Estimates from a network trained on simulations (not calculations)

## Sr2Hf3Sc2Cu7O21 [#36], T/K = 300
ML-r²SCAN results
isotopically pure lattice thermal conductivity: 4 W/(m K)

## Sc4Ti3O12 [#146], temperature: 300
ML-r²SCAN results
mean lattice thermal conductivity with one isotope of each element at 300 K by the Boltzmann equation in r2SCAN: 4 W/(m K)

## Ca2SiBi2O7 [P-421m], at 300 K
ML-r²SCAN results
isotopically pure lattice thermal conductivity: 1.3 W/(m K)

## Cs2LiAlAsP [#115], T/K = 300
ML-r²SCAN results
isotopically pure lattice thermal conductivity: 2.3 W/(m K)

## ZnAl10O16 [#160]
ML-r²SCAN results
mean lattice thermal conductivity with one isotope of each element at 300 K by the Boltzmann equation in r2SCAN: 22 W/(m K)

## H23C29N7O6 [#122], T/K = 300
ML-r²SCAN results
isotopically pure lattice thermal conductivity: 1.5 W/(m K)

## Cd2SiSnAs2P2 [I-4]
ML-r²SCAN results
mean lattice thermal conductivity with one isotope of each element at 300 K by the Boltzmann equation in r2SCAN: 9 W/(m K)

## GaV(PO4)2F2 [#2], T/K = 300
ML-r2SCAN+U results
isotopically pure lattice thermal conductivity: 6 W/(m K)

## PrBi2O4Br [#123], T/K = 300
ML-r²SCAN results
isotopically pure lattice thermal conductivity: 6 W/(m K)

## Ag2MgSnS4 [#82]
ML-r2SCAN+rVV10 results
mean lattice thermal conductivity with one isotope of each element at 300 K by the Boltzmann equation in r2SCAN: 0.6 W/(m K)

## ordered Mg0.4Cd0.2Hg0.4Se [#44]
ML-r2SCAN+rVV10 results
mean lattice thermal conductivity with one isotope of each element at 300 K by the Boltzmann equation in r2SCAN: 0.9 W/(m K)

## Li4CeY3S8 [#166]
ML-r2SCAN+rVV10 results
mean lattice thermal conductivity with one isotope of each element at 300 K by the Boltzmann equation in r2SCAN: 2.3 W/(m K)

## Na3SiB3O8 [Pca21]
ML-r²SCAN results
mean lattice thermal conductivity with one isotope of each element at 300 K by the Boltzmann equation in r2SCAN: 2.5 W/(m K)

## K14Fe4O13 [#14], T/K = 300
ML-r2SCAN+U results
isotopically pure lattice thermal conductivity: 1.0 W/(m K)

## GaFeWO6 [#102], T/K = 300
ML-r2SCAN+U results
isotopically pure lattice thermal conductivity: 8 W/(m K)

## SrBi2ZrO6 [R3], at 300 K
ML-r²SCAN results
isotopically pure lattice thermal conductivity: 1.6 W/(m K)

## ordered Cs2Rb0.5K0.5Bi [#187], T/K = 300
ML-r2SCAN+rVV10 results
isotopically pure lattice thermal conductivity: 0.4 W/(m K)

## GeAsS [#2]
ML-r2SCAN+rVV10 results
mean lattice thermal conductivity with one isotope of each element at 300 K by the Boltzmann equation in r2SCAN: 9 W/(m K)

## Rb4GeO4 [#160], T/K = 300
ML-r²SCAN results
isotopically pure lattice thermal conductivity: 0.7 W/(m K)

## Ba4PaFeBi6 [#12]
ML-r²SCAN results
mean lattice thermal conductivity with one isotope of each element at 300 K by the Boltzmann equation in r2SCAN: 1.0 W/(m K)

## MoW5Se5S7 [#4], temperature: 300
ML-r²SCAN results
mean lattice thermal conductivity with one isotope of each element at 300 K by the Boltzmann equation in r2SCAN: 55 W/(m K)

## RbNaDy2SiGeO8 [P21/m], at 300 K
ML-r²SCAN results
isotopically pure lattice thermal conductivity: 2.2 W/(m K)

## SrTcO3 [#194]
ML-r²SCAN results
mean lattice thermal conductivity with one isotope of each element at 300 K by the Boltzmann equation in r2SCAN: 3 W/(m K)

## Al9ZnHg3Te16 [Pmn21], at 300 K
ML-r2SCAN+rVV10 results
isotopically pure lattice thermal conductivity: 0.9 W/(m K)

## GaIn2P3 [Imm2], temperature: 300
ML-r²SCAN results
mean lattice thermal conductivity with one isotope of each element at 300 K by the Boltzmann equation in r2SCAN: 50 W/(m K)

## KSi2O3N [#182], T/K = 300
ML-r²SCAN results
isotopically pure lattice thermal conductivity: 4 W/(m K)

## In5Hg4P5Se6 [#15]
ML-r2SCAN+rVV10 results
mean lattice thermal conductivity with one isotope of each element at 300 K by the Boltzmann equation in r2SCAN: 0.8 W/(m K)

## ordered ZnTe0.5S0.5 [#121]
ML-r²SCAN results
mean lattice thermal conductivity with one isotope of each element at 300 K by the Boltzmann equation in r2SCAN: 13 W/(m K)

## AgMnPaS4 [#74], T/K = 300
ML-r2SCAN+rVV10 results
isotopically pure lattice thermal conductivity: 1.4 W/(m K)

## K2MgF4 [#46], T/K = 300
ML-r²SCAN results
isotopically pure lattice thermal conductivity: 2.0 W/(m K)

## Ag3CuS2 [I41/a], temperature: 300
ML-r²SCAN results
mean lattice thermal conductivity with one isotope of each element at 300 K by the Boltzmann equation in r2SCAN: 0.4 W/(m K)

## ordered ZnSi1.5Ge1.5O6 [#149], temperature: 300
ML-r²SCAN results
mean lattice thermal conductivity with one isotope of each element at 300 K by the Boltzmann equation in r2SCAN: 3.2 W/(m K)